Approximate values from a learned model for possibly hypothetical materials (not first-principles results):

Compound & Theory & Interface dipole potential step ΔV [eV] \\
\hline
InSb(111)A with a Rb$_{2}$O(110) overlayer & ML-r2SCAN+rVV10 & -2.69 \\